# Values estimated by a neural network for possibly hypothetical materials (not simulated directly)

Lu$_{2}$O$_{6}$SiSnTl (P1) was studied in ML-r2SCAN meta-GGA, where its incompressibility equals 53 GPa.
melt-quenched amorphous Si$_{0.57}$Sr$_{0.43}$O$_{1.57}$ was studied in ML-r2SCAN meta-GGA (remark: a learned potential made the glass), where its formation energy per atom equals -3.12 eV per atom.
Within ML-r2SCAN meta-GGA, Ba$_{3}$MgS$_{3}$Se$_{2}$ (131) (P$\bar{1}$) is found to have a valence band maximum below the vacuum level of 4.21 eV.
Within ML-r2SCAN meta-GGA, C$_{2}$Co$_{4}$Fe$_{8}$Si (C2/m) is found to have an intrinsic resistivity at 300 K of 55 uOhm cm.
AlGa$_{2}$InO$_{6}$ (I$\bar{4}$) was studied in ML-r2SCAN, quasi-harmonic to first order, where its r2SCAN-calculated average linear thermal expansivity at T = 300 K equals 3.6 ppm/K.
ScCo2Fe (P4/mmm) was studied in ML-r2SCAN meta-GGA, where its plasma energy equals 4.17 eV.
Hf3VZn12B2Au4 (Amm2) was studied in ML-DFT (PBEsol), where its intrinsic resistivity at 300 K equals 60 uOhm cm.
Within ML-r2SCAN+rVV10, melt-quenched amorphous Ti$_{0.57}$La$_{0.43}$O$_{1.78}$ (remark: a learned potential made the glass) is found to have an E of 98 GPa.
Cl$_{8}$Np$_{2}$Rb (C222) was studied in ML-r2SCAN+U, where its formation energy per atom equals -2.23 eV per atom.
an amorphous SiO$_{2}$/HfO$_{2}$ stack with an oxide layer whose cations are 50% actinium and 50% thulium was studied in ML-r2SCAN meta-GGA (remark: a learned potential made the glass; this method failed a lab check; the HfO2 is largely crystalline), where its V$_{th}$ shift equals -0.433 V.
Within ML-r2SCAN and r2SCAN+rVV10, KCu3S2 (P-3m1) is found to have a total (electronic + ionic) dielectric constant of 7.3.
Within ML-r2SCAN meta-GGA, Ti2O3F (P21) is found to have a formation energy per atom of -3.36 eV per atom.
Within ML-r2SCAN+rVV10, F$_{6}$O$_{10}$Sn$_{3}$V$_{4}$ (Fdd2) (remark: without LO-TO splitting) is found to have a highest optical phonon frequency at Γ of 936 cm^-1.
Within ML-r2SCAN+rVV10 with HSE06 band edges, the V$_\text{Ag}$ defect in Ag$_{2}$Bi$_{4}$Sn$_{5}$SrTe$_{13}$ (R$\bar{3}$m) (growth conditions giving the lowest defect formation energy) (remark: further charges may be stable) is found to have an E$_{form}$ (E$_{F}$ at midgap) of -0.36 eV.
Tl(0001) on ZnTiO3(0001) (ilmenite structure) was studied in ML-r2SCAN+rVV10 with HSE06 band edges, where its n-type Schottky barrier equals 1.70 eV.
Within ML-r2SCAN meta-GGA, the (101) surface of HfW15Ru48 (Fmm2) is found to have a surface formation energy of 2.99 J/m2.